Machine-learning estimates, not calculations

C54 titanium disilicide, diffusion of silicon-site platinum via silicon vacancies by ML-DFT-r2SCAN => migration barrier 1.32 eV
bixbyite yttrium oxide, zirconium-sodium pair (Zr_Y–Na_i) by ML-predicted DFT-HSE06 (remark: shallow levels aren't counted) => transition level above valence band (+2/+1) 4.82 eV
4H-silicon carbide, arsenic-vacancy pair (As_C–V_Si) by surrogate DFT-HSE06 => binding energy (positive if they attract) (Fermi level at mid-gap) 3 eV
rock salt magnesium oxide, diffusion of oxygen-site chlorine via oxygen vacancies, +3 charge state by surrogate DFT-r2SCAN => migration barrier 2.3 eV
monoclinic ordered Hf0.5Zr0.5O2 [Pc], boron-beryllium pair (B_Hf–Be_Zr), an ordered alloy by ML-estimated DFT-HSE06 => binding energy (positive if they attract) (B_Hf(+1) + Be_Zr(+1) → B_Hf–Be_Zr(+2)) 1.54 eV
2H-tungsten diselenide, calcium-cobalt pair (Ca_W–Co_i) by estimated DFT-HSE06 => binding energy (positive if they attract) (Ca_W(0) + Co_i(+1) → Ca_W–Co_i(+1)) 0.55 eV
α-tin monoxide [P4/nmm], gallium-manganese pair (Ga_Sn–Mn_i) by ML-estimated DFT-HSE06 => binding energy (positive if they attract) (Fermi level at the valence band's top) 0.86 eV
alpha-alumina [R-3c], beryllium-hafnium pair (Be_Al–Hf_Al) by ML-predicted DFT-HSE06 => binding energy (positive if they attract) (Be_Al(0) + Hf_Al(+1) → Be_Al–Hf_Al(+1)) 0.4 eV
alpha-quartz silica [P3_221], carbon-oxygen pair (C_O–O_i) by estimated DFT-HSE06 (remark: shallow levels aren't counted) => transition level above valence band (+2/+1) 1.81 eV
2H-molybdenum disulfide, oxygen-strontium pair (O_S–Sr_Mo) by ML-DFT-HSE06 => binding energy (positive if they attract) (O_S(0) + Sr_Mo(-2) → O_S–Sr_Mo(-2)) 0.9 eV
ferroelectric orthorhombic hafnium oxide, sulfur-nickel pair (S_O–Ni_i) by ML-estimated DFT-HSE06 (remark: shallow levels aren't counted) => transition level above valence band (+4/+2) 1.63 eV
zircon-type hafnium silicate, boron-lanthanum pair (B_Si–La_Si) by ML-predicted DFT-HSE06 (remark: shallow levels aren't counted) => transition level above valence band (0/-1) 1.86 eV
wurtzite BeO [P63mc], Hf on Be's site next to interstitial vanadium (V, which isn't a vacancy) by ML-estimated DFT-HSE06 (remark: shallow levels aren't counted) => transition level above valence band (-1/-2) 8.95 eV
monoclinic IGZO (InGaZnO4) [P2/m], magnesium-nitrogen pair (Mg_Ga–N_O), an ordered alloy by ML-DFT-HSE06 (remark: shallow levels aren't counted) => transition level below conduction band (-1/-2) 0.2 eV
wurtzite aluminum nitride, nickel hopping between interstitial positions, +1 charge state by ML-estimated DFT-HSE06 => migration barrier 1.05 eV
InP [F-43m], C migration by the interstitial mechanism, zinc-blende, charge -2 by estimated DFT-r2SCAN => migration barrier 1.21 eV